Properties predicted by machine learning for possibly hypothetical materials (not first-principles results):

When a neutral missing oxygen atom (v$_\text{O}$) in TiO$_3$ (titanium oxide) [P2$_1$/m] (O-rich limit) is calculated with ML-HSE06+D3, the formation energy E$_f$ is 0.33 eV.